Estimates, from a fitted model

# ML-estimated Debye θ [K]; ML-estimated formation enthalpy [eV/at.]; ML-estimated volume per atom [Å³]; ML-estimated room-temperature thermal conductivity [W/(cm K)]
Ba3N0.94O0.04Bi0.8Pr0.2: 150, -0.95, 34.3, 0.0058
Cr0.79Zr2.21: 240, -0.03, 20.3, 0.059
Rb3Ag20Sb13: 150, -0.10, 24.2, 0.095
SrMg2P2: 420, -1.13, 23.2, 0.069
Sr9Sb9Ru4: 210, -0.79, 29.6, 0.0110
Ir0.58Rh0.36Se1.2S0.8: 270, -0.48, 18.08, 0.051
Ag4Gd3Si4: 310, -0.52, 19.33, 0.100
TiNb2Ta: 240, -0.04, 17.91, 0.205
NdNa2In7: 190, -0.34, 26.1, 0.254
SrCr2Si2: 380, -0.33, 18.82, 0.058
Nb0.38Cr0.62: 450, -0.02, 14.38, 0.312
Zr6AlSiC4: 570, -0.96, 15.22, 0.192
HoV6N6: 680, -1.22, 9.92, 0.126
Ta2SnP: 290, -0.50, 17.65, 0.198
Pr(Sb3Rh)4: 260, -0.46, 23.7, 0.0299
I4mm CaB3Ir: 480, -0.53, 11.64, 0.182